Approximate values from a learned model for possibly hypothetical materials (not first-principles results)

## P2H22C17NO6 [C2]
ML-r2SCAN+rVV10 shifted to the HSE06 gap results
Abbe number Vd: 33.2

## C18H48Ge4Sn [R3]
ML-r2SCAN+rVV10 shifted to the HSE06 gap results
Abbe number Vd: 32.6

## MoPuRb2Br6 [Fm-3m]
ML-r2SCAN+U+rVV10 with independent particles and r2SCAN+U+rVV10's gap results
Abbe number Vd: 14.3

## LaAcAsO4 [Cc]
ML-r2SCAN+U shifted to the HSE06 gap results
Abbe number Vd: 15.7

## N8F10 [R-3m]
ML-r2SCAN+rVV10 shifted to the HSE06 gap results
Abbe number Vd: 41.6

## YK3Sb2O6 [P-3m1]
ML-r2SCAN shifted to the HSE06 gap results
Abbe number Vd: 21.3

## N16H15Br3S2 [P-1]
ML-r2SCAN+rVV10 shifted to the HSE06 gap results
Abbe number Vd: 28.4

## Cs3CoAs6O12 [Fm-3]
ML-r2SCAN+U shifted to the HSE06 gap results
Abbe number Vd: 26.2